{"compound": "BaCaNiAl", "space_group": "F-43m", "method": "ML-r2SCAN", "interband ε2 (1.25 eV)": 16.0}
{"compound": "ScCuAl", "space_group": "Imma", "method": "ML-r2SCAN", "interband ε2 (1.25 eV)": 24.7}